tetragonal Rb₂CdSnSe₄ [I-42m, no. 121] by ML-r2SCAN+SOC → spin-splitting energy ΔE (VB) 0.00 meV
orthorhombic Y₃IrPd₂InSn₂ [Amm2, no. 38] by ML-r²SCAN → reflectivity at the dip 43.0 %